Values estimated by a neural network for known or invented materials (not first-principles results)

Q: What does ML-r2SCAN+rVV10 with HSE06 band edges give for Cu(111) on LiCl(001) (rock salt structure)?
A: The Schottky barrier height for electrons is 4.09 eV.

Task: estimate the ML-r2SCAN+rVV10 with HSE06 band edges result for Ni(111)/scheelite-structured SrMoO₄(001).
Answer: Schottky barrier height for electrons 0.99 eV

Q: What does ML-r2SCAN+rVV10 with HSE06 band edges give for CuPd(110)/Sr-terminated orthorhombic perovskite-structured SrSnO₃(010)?
A: The Schottky barrier height for electrons is 0.91 eV.

Q: What does ML-r2SCAN+rVV10 with HSE06 band edges give for CuAu(101)/B-type pentoxide-structured Nb₂O₅(111)?
A: The Schottky barrier height for electrons is 0.66 eV.

Task: estimate the ML-r2SCAN+rVV10 with HSE06 band edges result for Cu₃Au(111)/Ga₂O₃(0001) (corundum type).
Answer: Schottky barrier height for electrons 1.96 eV

Task: estimate the ML-r2SCAN+rVV10 with HSE06 band edges result for Pt(111)/rock salt-structured MgO(001).
Answer: Schottky barrier height for electrons 4.45 eV

Task: estimate the ML-r2SCAN+rVV10 with HSE06 band edges result for Cr(110)/X1 oxyorthosilicate-structured La₂SiO₅(1̄01).
Answer: Schottky barrier height for electrons 2.13 eV

Task: estimate the ML-r2SCAN+rVV10 with HSE06 band edges result for Mo(110)/BaO-terminated cubic perovskite-structured BaZrO₃(001).
Answer: Schottky barrier height for electrons 1.01 eV

Q: What does ML-r2SCAN+rVV10 with HSE06 band edges give for TiN(001)/thortveitite-structured Y₂Si₂O₇(111)?
A: The Schottky barrier height for electrons is 1.56 eV.

Task: estimate the ML-r2SCAN+rVV10 with HSE06 band edges result for Pt(111)/Ca-terminated orthorhombic perovskite-structured CaTiO₃(010).
Answer: Schottky barrier height for electrons 1.74 eV

Q: What does ML-r2SCAN+rVV10 with HSE06 band edges give for Ag(111)/olivine-structured BeAl₂O₄(101)?
A: The Schottky barrier height for electrons is 4.83 eV.

Task: estimate the ML-r2SCAN+rVV10 with HSE06 band edges result for Al(111)/X2 oxyorthosilicate-structured Y₂SiO₅(1̄11).
Answer: Schottky barrier height for electrons 2.18 eV

Task: estimate the ML-r2SCAN+rVV10 with HSE06 band edges result for Ag(001) on B2O3(01−11) (trigonal boria structure).
Answer: Schottky barrier height for electrons 2.72 eV

Q: What does ML-r2SCAN+rVV10 with HSE06 band edges give for Zn(0001)/HfO₂(101) (tetragonal zirconia type)?
A: The Schottky barrier height for electrons is 1.95 eV.

Q: What does ML-r2SCAN+rVV10 with HSE06 band edges give for AgMg(110) on Y2Si2O7(111) (thortveitite structure)?
A: The Schottky barrier height for electrons is 1.80 eV.

Q: What does ML-r2SCAN+rVV10 with HSE06 band edges give for Pt₃Sn(111)/matlockite-structured LaOCl(001)?
A: The Schottky barrier height for electrons is 2.45 eV.

Q: What does ML-r2SCAN+rVV10 with HSE06 band edges give for Pt(001)/GeO₂(0001) (quartz type)?
A: The Schottky barrier height for electrons is 1.02 eV.

Q: What does ML-r2SCAN+rVV10 with HSE06 band edges give for Rh(111)/zircon-structured YPO₄(100)?
A: The Schottky barrier height for electrons is 4.04 eV.

Task: estimate the ML-r2SCAN+rVV10 with HSE06 band edges result for Au(111)/fluorite-structured SrF₂(111).
Answer: Schottky barrier height for electrons 4.55 eV

Q: What does ML-r2SCAN+rVV10 with HSE06 band edges give for Os(0001)/rhombohedral trifluoride-structured AlF₃(112̄0)?
A: The Schottky barrier height for electrons is 2.42 eV.

Task: estimate the ML-r2SCAN+rVV10 with HSE06 band edges result for Cu(001)/TiO₂(101) (anatase type).
Answer: Schottky barrier height for electrons 0.13 eV

Q: What does ML-r2SCAN+rVV10 with HSE06 band edges give for Pb(001)/fluorite-structured SrF₂(110)?
A: The Schottky barrier height for electrons is 4.14 eV.

Q: What does ML-r2SCAN+rVV10 with HSE06 band edges give for In(101)/orthorhombic perovskite-structured CaSnO₃(001)?
A: The Schottky barrier height for electrons is 0.63 eV.

Task: estimate the ML-r2SCAN+rVV10 with HSE06 band edges result for Pt(001)/M′-fergusonite-structured YTaO₄(010).
Answer: Schottky barrier height for electrons 1.87 eV

Task: estimate the ML-r2SCAN+rVV10 with HSE06 band edges result for K(110)/fluorite-structured CeO₂(110).
Answer: Schottky barrier height for electrons 0.71 eV

Q: What does ML-r2SCAN+rVV10 with HSE06 band edges give for NiAl(110) on Sn-ended SrSnO3(010) (orthorhombic perovskite structure)?
A: The Schottky barrier height for electrons is 0.58 eV.

Q: What does ML-r2SCAN+rVV10 with HSE06 band edges give for Cr(110)/wurtzite-structured BeO(101̄0)?
A: The Schottky barrier height for electrons is 4.99 eV.

Q: What does ML-r2SCAN+rVV10 with HSE06 band edges give for TiAl(101)/wurtzite-structured GaN(112̄0)?
A: The Schottky barrier height for electrons is 0.87 eV.

Q: What does ML-r2SCAN+rVV10 with HSE06 band edges give for La(111)/orthorhombic perovskite-structured LaScO₃(100)?
A: The Schottky barrier height for electrons is 1.34 eV.

Q: What does ML-r2SCAN+rVV10 with HSE06 band edges give for Cu(111) on Ga2O3(01−12) (corundum structure)?
A: The Schottky barrier height for electrons is 1.43 eV.

Task: estimate the ML-r2SCAN+rVV10 with HSE06 band edges result for CuAu(101)/thortveitite-structured Y₂Si₂O₇(110).
Answer: Schottky barrier height for electrons 2.89 eV

Task: estimate the ML-r2SCAN+rVV10 with HSE06 band edges result for CuAu(101)/Si₃N₄(101̄0) (β-silicon nitride type).
Answer: Schottky barrier height for electrons 3.92 eV